ML-r2SCAN meta-GGA predicts that MgV3Cr4O16 (C2) (temperature: 300) has a lattice contribution to the thermal conductivity at room temperature (directional average, single isotope per element, r2SCAN + BTE) of 6 W m-1 K-1.
ML-r2SCAN+rVV10 gives bilayer NaInI4O12 (remark: this method failed a lab check) an interfacial work of separation of 0.76 J m-2.
ML-r2SCAN meta-GGA predicts that Co2SiGe2As3Rh(100) (C2/m) has an electron work function of 4.9 eV.
ML-r2SCAN meta-GGA gives VNiRuSi (I-4m2) a shear modulus μ of 81 GPa.
ML-r2SCAN+rVV10 with HSE06 band edges gives tetragonal Sr3SiO5(101)/orthorhombic Te2SO7(010), lattice match 3 a VBO (Sr3SiO5 relative to Te2SO7) of 2.1 eV.
ML-r2SCAN+rVV10 predicts that In4Co3Se (I4/mcm) has an E_form of 0.0 eV per atom.
ML-HSE06+SOC predicts that the InxAl1−xAs (x = 0.1875)/GaAs1−xSbx (x = 0.125) heterojunction grown on InP(001) (remark: this method failed a lab check) has a VBO (In0.1875Al0.8125As relative to GaAs0.875Sb0.125) of -0.6 eV.
ML-r2SCAN meta-GGA gives amorphous Co77Zn11Si8P4 (remark: a learned potential made the glass) a ΔE_form of 0.0 eV per atom.
ML-r2SCAN on a learned potential's paths predicts that Ag vacancy migration in Ag β-alumina (AgAl11O17) (ion charge: 3, path: the easiest) has a migration barrier of 1.2 eV.
ML-HSE06+SOC predicts that In0.25Ga0.75N/Mg0.375Cd0.0625Zn0.5625O on GaN(0001) (remark: this method failed a lab check) has a CBO (Mg0.375Cd0.0625Zn0.5625O relative to In0.25Ga0.75N) of 0.6 eV.
ML-DD-RSH-CAM with spin-orbit coupling predicts that Ag2ZnSnSe2S2 (P1) has a predicted energy gap of 1.7 eV.
an ML model of a dielectric-dependent hybrid+SOC gives the CaZrxGe1−xO3 (x = 0.5)/PbTixGe1−xO3 (x = 0.25) heterojunction grown on SrTiO3(001) (remark: this method failed a lab check) a VBO (CaZr0.5Ge0.5O3 relative to PbTi0.25Ge0.75O3) of -1.5 eV.
ML-r2SCAN meta-GGA predicts that ZnCu2Ni2IrPd (C2/m) has a predicted energy gap of 0.0 eV.
ML-r2SCAN+U gives Mn2GaFe2MoO10 (P21/m) a shear modulus μ of 54 GPa.
ML-r2SCAN meta-GGA gives the interface between crystalline SrNb and a-HfO2 (remark: a learned potential made the glass; this method failed a lab check) a metal gate effective work function of 3.3 eV.
ML-r2SCAN meta-GGA gives V3SnSbTe5 (I-43m) an E_form of -0.3 eV per atom.
ML-r2SCAN+rVV10 predicts that AgBSe2 (C2/m) has an electron effective mass of 0.5 m0.
ML-r2SCAN+rVV10 with HSE06 band edges gives Ta(110)/calcite-structured CaCO3(10−14) a Schottky barrier Φ_n of 2.8 eV.
ML-r2SCAN+rVV10 gives amorphous Te52Zn24Ni16In8 oxide (remark: a learned potential made the glass) a density of 5.6 g/cc.
ML-r2SCAN meta-GGA predicts that amorphous Si87Ho7Ta6 oxide (remark: a learned potential made the glass) has a predicted E_gap (incl. tail states) of 4.4 eV.
ML-r2SCAN+rVV10 with HSE06 band edges gives the cubic VH2(111)/trigonal SrZn2P2(0001) contact (remark: this method failed a lab check) a Schottky barrier Φ_n of 0.8 eV.
ML-r2SCAN+rVV10 gives Na2Cr2P3Se4S7 (P21/m) (remark: without LO-TO splitting) a highest Γ-point phonon frequency of 602 cm⁻¹.
ML-r2SCAN meta-GGA predicts that LuBi3O6(332) (Ia-3) has a VBM depth below vacuum of 4.8 eV.
ML-r2SCAN+rVV10 with HSE06 band edges predicts that the monoclinic NbAs2(001)/cubic InSb(110) contact (remark: this method failed a lab check) has a Schottky barrier Φ_n of -0.1 eV.
ML-HSE06 hybrid DFT gives SrCu2GeS4 (Cmmm) a predicted energy gap of 2.0 eV.
ML-r2SCAN+rVV10 with HSE06 band edges predicts that the cubic LaPd3(111)/rock-salt LiI(100) contact (remark: this method failed a lab check) has a Schottky barrier Φ_n of 2.3 eV.
ML-r2SCAN meta-GGA predicts that a neutral Ta vacancy in Ta4ReN3 (Amm2) (Ta-rich) has a formation enthalpy of 2.5 eV.
ML-r2SCAN+rVV10 predicts that a neutral vacant Si site (Va_Si) in GaSiAs (Imm2) (in the silicon-rich limit) has a formation enthalpy of 2.9 eV.
ML-r2SCAN with HSE06 band edges gives a substitutional Al impurity at the Si site (Al_Si) in SiC (R3m) (remark: further charges may be stable) a (0/−) thermodynamic transition level above the valence band edge of 0.4 eV.
ML-r2SCAN+rVV10 with HSE06 band edges predicts that the hexagonal NbAu2(11-20)/tetragonal ZnP2(001) contact (remark: this method failed a lab check) has a Schottky barrier Φ_n of 0.9 eV.
ML-r2SCAN+rVV10 predicts that AgMg(110)/rhombohedral trifluoride-structured AlF3(01−12) (remark: this method failed a lab check) has an ideal work of separation (W_sep) of 0.7 J m-2.
ML-HSE06+SOC gives the CdTe/Zn0.3125Cd0.6875Se0.125Te0.875 heterojunction grown on InSb(110) (remark: this method failed a lab check) a VBO (CdTe relative to Zn0.3125Cd0.6875Se0.125Te0.875) of 0.0 eV.